Calculated results with some random noise added

monoclinic HfO2, S on O's site next to interstitial O
functional: approximate HSE06
remark: S_O–O_i(0) has rearranged away from the named sites
neutral complex dissociation energy: 2.5 eV

α-quartz SiO2, Al_Si-Hf_Si pair
functional: approximate HSE06
pair binding energy at total charge 0: -0.11 eV

4H-SiC (P63mc), F_C substitutional defect paired with a single C vacancy at nearest-neighbour distance
functional: approximate HSE06
association energy for F_C(+1) + v_C(+2) → F_C–v_C(+3): 0.15 eV

hexagonal GaN, nearest-neighbour pair of a single In atom replacing Ga and the Ga monovacancy
functional: approximate HSE06
remark: In_Ga–v_Ga can rearrange into a lower defect
energy gain upon In_Ga(0) + v_Ga(-1) → In_Ga–v_Ga(-1): -0.17 eV